CdSe (110) [F-43m] on a K2PdCl4 (100) [P4/mmm] substrate by ML-r2SCAN+rVV10 with HSE06 band edges => valence offset (film less substrate) 0.72 eV
Ti (0001)/CaCO3 (10−14) interface by ML-r2SCAN+rVV10 (remark: this method failed a lab check) => work of separation 1.53 J/m²